Surrogate-model predictions

Compound & Method & Remark & Work of interfacial separation [J m-2] \\
\hline
R-3c Zr3O(10-11) on Pm-3m NdCd(110) & ML-r²SCAN+rVV10 & - & 2.5 \\
ScS (100)/LaAsTe (001) stack & ML-r²SCAN+rVV10 & this method failed a lab check: work of separation & 0.8 \\
WN (10-12)/Pt (110) stack & ML-r²SCAN+rVV10 & - & 5.7 \\
TiPtSn (110)/cubic C (110) stack & ML-r²SCAN+rVV10 & - & 3.8 \\